Datasheet — GdCoMg (P-62m)
ML-estimated lattice parameter a ........ 7.12 Å